* amorphous P2O5 on Ge: ML-r2SCAN with hybrid band edges (remark: a learned potential made the glass; this method failed a lab check) conduction band offset (P2O5 minus Ge) 4.52 eV